# Learned estimates of DFT results for real and hypothetical materials (not first-principles results)

an ML model of a dielectric-dependent hybrid with spin–orbit coupling run on PbZr0.25Ti0.75O3/LaAlO3 on NdGaO3(001) (remark: this method failed a lab check) finished: CBM of LaAlO3 relative to PbZr0.25Ti0.75O3 = 1.99 eV